Rough figures, taken from calculations and perturbed at random.

Approximate r2SCAN+rVV10 with HSE06 band edges | a Fddd TiGe₂(111) contact on P4₂/mcm AgTaF₆(001) (remark: this method failed a lab check: a barrier's change between two metals on one substrate) | φBp | about 3.16 eV
This section concerns a P4/mbm Ta₃B₂(100) contact on Pnnm RuP₂(001) (remark: this method failed a lab check: a barrier's change between two metals on one substrate), whose φBp in approximate r2SCAN+rVV10 with HSE06 band edges is 0.99 eV.
The φBp that approximate r2SCAN with HSE06 band edges assigns to a CoSi₂/Si(111) stack, with In segregated at the interface (remark: this method failed its lab check) is about 0.83 eV.
The φBp that approximate r2SCAN with HSE06 band edges assigns to PdGa on SiGe(110) (remark: this method failed its lab check) is about 0.21 eV.
Result for a La/Cd₂SeTe(001) stack (remark: this method failed a lab check: a barrier's change between two contacts on one III–V crystal; this method failed a lab check: a barrier's change between two nitrides or other such compounds on Si or Ge), approximate r2SCAN with HSE06 band edges level, φBp: about 0.76 eV.
For a TiZn₃/In₂AsP(001) stack (remark: this method failed its lab check), we find the approximate r2SCAN with HSE06 band edges φBp to be 0.9 eV.
Within approximate r2SCAN+rVV10 with HSE06 band edges, the φBp for an Im3̄m Cr(100) contact on P2₁3 RuSi(100) (remark: this method failed a lab check: a barrier's change between two metals on one substrate) comes to 0.3 eV.
Here the φBp for an ErAs/ZnO(0001̄) stack (remark: this method failed its lab check; 4f levels left out) is given by approximate r2SCAN with HSE06 band edges as 2.59 eV.
The approximate r2SCAN with HSE06 band edges functional places the φBp for NbN on O-terminated diamond(001) (remark: this method failed its lab check) at 2.44 eV.
According to approximate r2SCAN+rVV10 with HSE06 band edges, the φBp for a P4/mmm MnGa(001) contact on Pnma Sb₂Se₃(100) (remark: this method failed a lab check: a barrier's change between two metals on one substrate) equals about 0.41 eV.
Evaluating the φBp for the Ru(0001)/ML ZrS₂ contact (remark: the sheet didn't stay whole; this method failed a lab check: a barrier's change between two contacts, against spectra) with approximate r2SCAN+rVV10 with HSE06 band edges gives about 1.23 eV.
Method: approximate r2SCAN with hybrid band edges; property: VBO (barrier for holes); structure: GaN covered by amorphous SnₓSi₁₋ₓO₂ (x = 0.8) (remark: a learned potential made the glass); value: 0.73 eV.
